Machine-learning estimates, not calculations

| crystal | symmetry | case | functional | remark | result |
|---|---|---|---|---|---|
| 4H-silicon carbide | - | carbon vacancy adjacent to an interstitial vanadium atom | surrogate HSE06 hybrid DFT | shallow levels aren't counted | (2+/1+) double donor level below the conduction band 2.27 eV |
| h-BN | P63/mmc | Ge on B's site next to interstitial Cu | estimated HSE06 hybrid DFT | shallow levels aren't counted | (1+/0) donor level below the conduction band 3.32 eV |